Predictions of a model fitted to DFT for real and hypothetical materials.

[ML-r2SCAN] NbPt6Ag (P4/mmm): predicted energy band gap = 0.0 eV
[ML-r2SCAN+rVV10] amorphous Ge9S77Se14 (remark: a learned potential made the glass): Young's modulus (Y) = 11 GPa
[ML-r2SCAN] a-Si0.82Ta0.18OxNy (N/(N+O) = 0.28) (remark: a learned potential made the glass): energy of formation = -2.3 eV per atom
[ML-r2SCAN] ZrV6Ge6 (P6/mmm) (remark: without LO-TO splitting): highest phonon wavenumber at q = 0 (without LO–TO splitting) = 381 1/cm
[ML-r2SCAN with HSE06 band edges] rhombohedral Sr6TlRhGa6O18 (R-3, No. 148), O vacancy, at the allowed chemical potentials that minimize its formation energy (remark: further charges may be stable): defect formation energy E^f for a mid-gap Fermi level = 1.6 eV
[ML-r2SCAN] tetragonal Sc4NbCAl4 (I4/mmm, No. 139): r2SCAN plasma frequency = 2.5 eV
[ML-r2SCAN] crystalline Ti3Ru gate on amorphous HfO2, interfacial oxygen 7 nm⁻² (remark: a learned potential made the glass): unrelaxed W_sep = 3.9 J/m^2
[ML-r2SCAN+rVV10] orthorhombic InLiRb2As2 (Ibam, No. 72): conduction-band effective mass = 0.18 m_0
[ML-r2SCAN] monoclinic Pt2YBa3O9 (C2/c, No. 15), neutral Pt vacancy, under platinum-rich conditions: ΔEf = 4.0 eV
[ML-r2SCAN+U] monoclinic Pb3Cu3P4O16 (C2/c, No. 15): shear modulus = 33 GPa
[ML-r2SCAN] monoclinic WBa3O6 (P21/c, No. 14): r2SCAN electronic dielectric constant = 4.2
[ML-r2SCAN+rVV10 with HSE06 band edges] monolayer WSi2N4 on TaN(100) (remark: this method failed a lab check): electron injection barrier = 0.1 eV